Machine-learning estimates, not calculations

We ran surrogate r²SCAN on C migration by the interstitial mechanism in Ge (Fd-3m) (diamond-cubic, charge -1) and found that its migration barrier is 0.48 eV.

When As diffusing interstitially in ordered crystalline ZnGaInO4 (net charge +5) is calculated with estimated r²SCAN, the migration barrier is 1.96 eV.

When Sn migration by the vacancy mechanism in TiN (Fm-3m) (rock-salt, on N's site, paired with a vacancy of N) is calculated with ML-r²SCAN, the migration barrier is 4.86 eV.

We ran surrogate r²SCAN on Te migration by the vacancy mechanism in Ga2O3 (C2/m) (β-phase, on O's site, paired with a vacancy of O, charge 0) and found that its migration barrier is 3.92 eV.

We ran surrogate r²SCAN on diffusion of N-site Ru via N vacancies in WC-type TaN and found that its migration barrier is 4.97 eV.

When Nb diffusing interstitially in rhombohedral AlLaO3 (net charge +5) is calculated with ML-estimated r²SCAN, the migration barrier is 3.22 eV.

We ran ML-predicted r²SCAN on Sn diffusing interstitially in zinc-blende AlAs (doubly positive) and found that its migration barrier is 1.43 eV.

When diffusion of C-site Mg via C vacancies in diamond-cubic C (doubly negative) is calculated with ML-r²SCAN, the migration barrier is 7.76 eV.

When Sb diffusing interstitially in β-Si3N4 (singly positive) is calculated with ML-estimated HSE06, the migration barrier is 0.1 eV.

When vanadium diffusing interstitially in zinc-blende CdTe (doubly positive) is calculated with estimated HSE06, the migration barrier is 1.03 eV.

When As diffusing interstitially in wurtzite ZnO (singly negative) is calculated with ML-r²SCAN, the migration barrier is 1.12 eV.

When Co diffusing interstitially in rutile SnO2 (singly positive) is calculated with ML-predicted r²SCAN, the migration barrier is 0.62 eV.